Machine-learning estimates for possibly hypothetical materials

formula, space group, case, method, remark, result
Be2MgB6O12, R-3, -, ML-r2SCAN shifted to the HSE06 gap, -, refractive index n in the crystallographic c direction at λ = 589 nm 1.60
orthorhombic SiSnGe4S12, "Pnma, orthorhombic", -, ML-DFT-HSE06, -, predicted direct band gap with SOC 2.69 eV
orthorhombic TiIrGe, "Pnma, orthorhombic", -, ML-DFT-r2SCAN, -, smallest principal Drude plasma energy ħω_p 2.29 eV
tetragonal Au4SnBi2Si, "I4/mmm, tetragonal", -, ML-r2SCAN+rVV10, -, Debye temperature θD 148 K
amorphous Ta93Hf7 oxide, -, -, ML-r2SCAN with HSE06's shift, a learned potential made the glass; this method failed a lab check, index of refraction at 633 nm 2.104
BeGe2O5, P-1, -, ML-DFT-r2SCAN, -, phonon free energy at 50 K 90.1 meV/atom
NaCrF4, Cmmm, -, ML-r2SCAN+U, -, hole effective mass along the c axis 7.5 m_e
Sr6Ni6Ge5As2P3, P222, -, ML-DFT-r2SCAN, -, electrical resistivity times electron MFP 32.4 ×10⁻¹⁶ Ω m²
orthorhombic Al2GeS4, "Pnma, orthorhombic", at 300 K, ML-DFT-r2SCAN, -, specific-heat-weighted anharmonic phonon linewidth in percent of frequency 2.36
CaS3, P-421m, "F on S's site, in the growth that favours it most", ML-r2SCAN+rVV10 with HSE06 band edges, further charges may be stable, formation energy in the -1 charge state with the Fermi level at the valence band maximum 2.52 eV
orthorhombic Bi3Cu, "Pmm2, orthorhombic", -, ML-DFT-r2SCAN, -, interband contribution to ε2 at 2 eV 22.6
monoclinic ErHfZnSiGe, "P2/m, monoclinic", -, ML-DFT-r2SCAN, -, elastic tensor component C66 84.3 GPa
rhombohedral CaZrP2, "R-3m, rhombohedral", -, ML-DFT-r2SCAN, -, solar absorptance of an opaque sample 58.2 %
Ni3Sn4(20-1) [C2/m]/Mg3BN3(10-10) [P6_3/mmc], -, -, ML-r2SCAN+rVV10, -, interfacial dipole shift 1.23 eV
C14H20MnBr2O14, P-1, -, ML-r2SCAN+U+rVV10, -, splitting between the lowest CB and the next like-spin CB 0.11 eV
orthorhombic Y4RuPt3, "Pmm2, orthorhombic", -, ML-DFT-r2SCAN, -, formation energy E_f calculated with spin–orbit coupling (SOC) -1.02 eV per atom